Estimates for ideal, clean interfaces

| formula | functional | remark | W_sep [J m-2] |
|---|---|---|---|
| Cmcm YBO3(100) on F-43m CdTe(110) | estimated r2SCAN+rVV10 | - | 0.8 |
| I-42d CuAlSe2(110) on P-3m1 MgI2(01-11) | estimated r2SCAN+rVV10 | - | 0.2 |
| Im-3m Ta(111)/Fm-3m Cs2GeF6(111) | estimated r2SCAN+rVV10 | this method failed a lab check: work of separation | 0.8 |
| Pm-3m SrHg(110)/R-3m Cs2O(10-14) | estimated r2SCAN+rVV10 | this method failed a lab check: work of separation | 0.8 |
| P63/mmc Cr2AlC(10-10) on Pbca ZnSb(010) | estimated r2SCAN+rVV10 | this method failed a lab check: work of separation | 1.1 |
| Fm-3m VN(100)/R-3m Ba2PCl(10-14) | estimated r2SCAN+rVV10 | this method failed a lab check: work of separation | 0.8 |
| F-43m ZnSe(110)/P213 RuSi(100) | estimated r2SCAN+rVV10 | - | 1.1 |
| Pm-3m Sc3InN(100)/P6/mmm YB2(10-11) | estimated r2SCAN+rVV10 | - | 2.4 |
| Fd-3m LiGa(111)/Im-3m Li(111) | estimated r2SCAN+rVV10 | - | 1.1 |
| C2/c Cu6Sn5(110) on I-42d MgGeP2(110) | estimated r2SCAN+rVV10 | this method failed a lab check: work of separation | 1.4 |
| Fm-3m Al(111) on P3221 SiO2(10-10) | estimated r2SCAN+rVV10 | this method failed a lab check: work of separation | 2.4 |
| P-3m1 SrMg2Sb2(0001)/P-6m2 InSe(0001) | estimated r2SCAN+rVV10 | - | 0.3 |
| P63/mmc La(0001)/P4/nmm CuMnAs(100) | estimated r2SCAN+rVV10 | - | 2.6 |
| I4/mcm Pt3Ge(101)/Aea2 Si2CN4(100) | estimated r2SCAN+rVV10 | this method failed a lab check: work of separation | 1.5 |
| Ta(110) on Ta2Si(112) (CuAl2 structure) | estimated r2SCAN+rVV10 | this method has passed no lab check, and failed one on pairs that react | 4.7 |
| I4/mmm Hf3Te2(001)/R-3m B6O(10-11) | estimated r2SCAN+rVV10 | this method failed a lab check: work of separation | 0.7 |
| P-4m2 InGaAs2(100) [zincblende (110)]/Fm-3m LiI(100) | estimated r2SCAN+rVV10 | - | 0.3 |
| R-3m As(0001)/Fm-3m InTe(100) | estimated r2SCAN+rVV10 | - | 0.4 |
| Pm-3m MgAu(110)/P-4m2 CdZnTe2(001) [zincblende (100)] | estimated r2SCAN+rVV10 | this method failed a lab check: work of separation | 0.8 |
| P4/mmm NbIr(100)/Ibam SiSe2(100) | estimated r2SCAN+rVV10 | this method failed a lab check: work of separation | 2.1 |
| Pm-3m HoTl(110)/P-3m1 Rb2PtC2(10-10) | estimated r2SCAN+rVV10 | this method failed a lab check: work of separation | 0.5 |
| Fm-3m Pd(100)/C2/m Ta2Te3(20-1) | estimated r2SCAN+rVV10 | - | 1.7 |
| Pm-3n V3Si(100)/P63/mmc AuSn(10-11) | estimated r2SCAN+rVV10 | - | 2.9 |
| Im-3m W(110)/I4/mcm W2B(211) | estimated r2SCAN+rVV10 | - | 6.4 |